1. trigonal BaMg₂Sb₂ (0001)/cubic C (110) heterojunction: ML-r2SCAN+rVV10 with HSE06 band edges valence band lineup (BaMg₂Sb₂ measured from C) 0.72 eV
2. zircon-type ZrSiO₄ (110)/cubic CdS (110) heterojunction: ML-r2SCAN+rVV10 with HSE06 band edges valence band lineup (ZrSiO₄ measured from CdS) -2.50 eV
3. cubic Cs₂GeF₆ (111)/monoclinic In₂O₃ (100) heterojunction: ML-r2SCAN+rVV10 with HSE06 band edges valence band lineup (Cs₂GeF₆ measured from In₂O₃) -3.28 eV
4. rhombohedral NaHF₂ (01-12)/rhombohedral LaAlO₃ (01-12) heterojunction: ML-r2SCAN+rVV10 with HSE06 band edges valence band lineup (NaHF₂ measured from LaAlO₃) -4.63 eV
5. chalcopyrite MgGeP₂ (100)/rhombohedral CaPtF₆ (01-12) heterojunction: ML-r2SCAN+rVV10 with HSE06 band edges valence band lineup (MgGeP₂ measured from CaPtF₆) 3.09 eV
6. cubic CaTe (100)/orthorhombic InGaN₂ (010) [wurtzite (10-10)] heterojunction, fit 2: ML-r2SCAN+rVV10 with HSE06 band edges valence band lineup (CaTe measured from InGaN₂) 0.74 eV
7. orthorhombic Sn₂S₃ (101)/trigonal BaMg₂Sb₂ (0001) heterojunction: ML-r2SCAN+rVV10 with HSE06 band edges valence band lineup (Sn₂S₃ measured from BaMg₂Sb₂) -0.77 eV
8. cubic KBr (100)/rhombohedral RbHoO₂ (10-14) heterojunction, fit 2: ML-r2SCAN+rVV10 with HSE06 band edges (remark: 4f levels left out) valence band lineup (KBr measured from RbHoO₂) -1.52 eV
9. rock-salt KF (100)/rhombohedral RbErS₂ (10-11) heterojunction, fit 2: ML-r2SCAN+rVV10 with HSE06 band edges (remark: 4f levels left out) valence band lineup (KF measured from RbErS₂) -2.61 eV
10. orthorhombic ScAlO₃ (100)/SnSe (100) (Pnma) heterojunction: ML-r2SCAN+rVV10 with HSE06 band edges valence band lineup (ScAlO₃ measured from SnSe) -3.30 eV
11. P63mc GaN(10-10) on Pc Ag2ZnSiS4(010): ML-r2SCAN+rVV10 with HSE06 band edges valence band lineup (GaN measured from Ag₂ZnSiS₄) -0.47 eV
12. P-1 Ca2V2O7(001) on F-43m AlAs(110): ML-r2SCAN+rVV10 with HSE06 band edges valence band lineup (Ca₂V₂O₇ measured from AlAs) -3.56 eV
13. scheelite CaWO₄ (001)/cation-ordered rock-salt Li₃NbO₄ (100) heterojunction, fit 2: ML-r2SCAN+rVV10 with HSE06 band edges valence band lineup (CaWO₄ measured from Li₃NbO₄) -0.66 eV
14. I4/mmm Sm2O2Te(102) on Fm-3m Ba2MgWO6(100): ML-r2SCAN+rVV10 with HSE06 band edges (remark: 4f levels left out) valence band lineup (Sm₂O₂Te measured from Ba₂MgWO₆) 2.98 eV
15. rhombohedral Sr₂NI (0001)/zircon-type ZrSiO₄ (100) heterojunction: ML-r2SCAN+rVV10 with HSE06 band edges valence band lineup (Sr₂NI measured from ZrSiO₄) 2.77 eV
16. cubic BaF₂ (111)/cubic Ge (100) heterojunction, fit 2: ML-r2SCAN+rVV10 with HSE06 band edges valence band lineup (BaF₂ measured from Ge) -5.81 eV
17. orthorhombic GdAlO₃ (110)/trigonal MgBr₂ (0001) heterojunction: ML-r2SCAN+rVV10 with HSE06 band edges (remark: 4f levels left out) valence band lineup (GdAlO₃ measured from MgBr₂) 0.74 eV
18. rhombohedral ZnSnF₆ (11-20)/anti-Ruddlesden–Popper Ca₄Bi₂O (001) heterojunction: ML-r2SCAN+rVV10 with HSE06 band edges valence band lineup (ZnSnF₆ measured from Ca₄Bi₂O) -6.26 eV
19. cubic MgSe₂ (100)/rhombohedral RbTmS₂ (0001) heterojunction, fit 2: ML-r2SCAN+rVV10 with HSE06 band edges (remark: 4f levels left out) valence band lineup (MgSe₂ measured from RbTmS₂) -1.79 eV
20. P42/ncm AuBr(001) on P63/mmc SrCuAs(10-12): ML-r2SCAN+rVV10 with HSE06 band edges valence band lineup (AuBr measured from SrCuAs) -1.65 eV
21. orthorhombic OsAs₂ (010)/tetragonal CuGaSe₂ (103) heterojunction: ML-r2SCAN+rVV10 with HSE06 band edges valence band lineup (OsAs₂ measured from CuGaSe₂) -0.39 eV
22. rock-salt KF (100)/cubic ScN (100) heterojunction: ML-r2SCAN+rVV10 with HSE06 band edges valence band lineup (KF measured from ScN) -5.86 eV
23. tetragonal InGaSb₂ (100) [zincblende (110)]/monoclinic TaON (111) heterojunction: ML-r2SCAN+rVV10 with HSE06 band edges valence band lineup (InGaSb₂ measured from TaON) 2.55 eV
24. half-Heusler NdPdBi (110)/cubic BAs (111)A heterojunction, fit 3: ML-r2SCAN+rVV10 with HSE06 band edges (remark: 4f levels left out) valence band lineup (NdPdBi measured from BAs) 0.60 eV
25. cubic BP (110)/cubic ZnGa₂O₄ (100) heterojunction: ML-r2SCAN+rVV10 with HSE06 band edges valence band lineup (BP measured from ZnGa₂O₄) 3.22 eV
26. fluorite ThO₂ (111)/cubic SrZrO₃ (110) heterojunction: ML-r2SCAN+rVV10 with HSE06 band edges valence band lineup (ThO₂ measured from SrZrO₃) 0.03 eV
27. orthorhombic GeSe (100)/cubic Ge (110) heterojunction, fit 4: ML-r2SCAN+rVV10 with HSE06 band edges valence band lineup (GeSe measured from Ge) -0.72 eV
28. HfO₂ (010) (Pbca)/orthorhombic Sr₃GeO (100) heterojunction: ML-r2SCAN+rVV10 with HSE06 band edges valence band lineup (HfO₂ measured from Sr₃GeO) -5.28 eV
29. Fm-3m KI(110) on P42/mnm TiO2(100): ML-r2SCAN+rVV10 with HSE06 band edges valence band lineup (KI measured from TiO₂) 1.34 eV
30. cubic Rb₂TeCl₆ (110)/hexagonal BN (0001) heterojunction: ML-r2SCAN+rVV10 with HSE06 band edges valence band lineup (Rb₂TeCl₆ measured from BN) -0.27 eV
31. SnSe (111) (Cmcm)/cubic Si (110) heterojunction, fit 3: ML-r2SCAN+rVV10 with HSE06 band edges valence band lineup (SnSe measured from Si) 0.30 eV
32. monoclinic Ba₂ZnO₃ (001)/trigonal CaSb₂O₆ (11-20) heterojunction: ML-r2SCAN+rVV10 with HSE06 band edges valence band lineup (Ba₂ZnO₃ measured from CaSb₂O₆) 1.65 eV